According to ML-DFT-r2SCAN, amorphous Si76Hf24 oxide (remark: a learned potential made the glass) has a total dielectric constant (electronic + ionic) of 5.69.